ML-DFT-r2SCAN gives Mo2RhO3F7 in P1 (temperature: 300) a lattice contribution to the thermal conductivity at room temperature (directional average, single isotope per element, r2SCAN + BTE) of 3.8 W/m-K.
ML-DFT-r2SCAN predicts that Ni3PdAl4 in P213 has a room-temperature resistivity of 16.1 μΩ cm.
ML-DFT-r2SCAN gives a (01-12) slab of Hf2CoRh3 in R-3m a specific surface energy of 2.34 J m-2.
ML-r2SCAN and r2SCAN+rVV10 gives C28H20N6 in P-1 an electronic dielectric constant of 3.42.